Compound; Symmetry; Case; Functional; Remark; Result
monoclinic AgNiP4O12; C2/c; -; ML-r2SCAN+U and HSE06; -; ε(0) 6.05
CaAlO(BO3); Ccc2; (010) surface, from the bulk band edges; ML-DFT (r2SCAN); -; ionization potential 6.58 eV
orthorhombic Na2AuSb; Cmcm; point defect Te_Sb; ML-r2SCAN+rVV10 with HSE06 band edges; further charges may be stable; trap level E_t − E_v (0/+) 0.67 eV
a-Sm0.8Zn0.2O1.4 in contact with 4H-SiC; -; -; ML-r2SCAN with hybrid band edges; "a learned potential made the glass; this method failed a lab check; 4f levels left out"; conduction band offset (Sm0.8Zn0.2O1.4 minus 4H-SiC) -0.48 eV
double perovskite Sr2SmNbO6; -; at 300 K; ML-DFT (r2SCAN); -; lattice thermal conductivity without isotope scattering 2.30 W/(m K)
Zn(0001) bonded to BaO(001) (rock salt type); -; -; ML-r2SCAN+rVV10; this method failed a lab check; interfacial cleavage energy 0.82 J/m²
(105) tetragonal Ba3Bi2O5F2 surface; I4/mmm; from the bulk band edges; ML-DFT (r2SCAN); -; ionization potential 3.16 eV
CuZn(110) bonded to MgAl2O4(001) (spinel type); -; -; ML-r2SCAN+rVV10 with HSE06 band edges; -; Φ_Bn 3.49 eV